Sc2N3 (space group I-43d) by ML-r2SCAN meta-GGA → formation energy -1.24 eV per atom
Fm-3m Co(100)/Fm-3m Rb2SnCl6(111) interface by ML-r²SCAN+rVV10 with HSE06 band edges (remark: this method failed a lab check) → electron barrier 0.14 eV
TiN(001)/ZrSiO4(101) by ML-r²SCAN+rVV10 with HSE06 band edges → electron barrier 2.11 eV
amorphous In56Sn28Cu16 oxide by ML-r²SCAN+rVV10 (remark: a learned potential made the glass) → density 6.68 g/cm³
Ta2Co in contact with O-terminated diamond(111) by ML-r²SCAN with HSE06 band edges (remark: this method failed a lab check) → electron barrier 3.12 eV
crystalline RuV in contact with a-Al2O3 by ML-r2SCAN meta-GGA (remark: a learned potential made the glass) → unrelaxed work of separation 2.77 J/m²
Fd-3m ZnAl2O4(110)/F-43m CdSe(110) stack by ML-r²SCAN+rVV10 (remark: this method failed a lab check) → work of separation 0.79 J/m²
K3InO3 (space group P21/c) by ML-r²SCAN+rVV10 → hole mass 16.5 m_e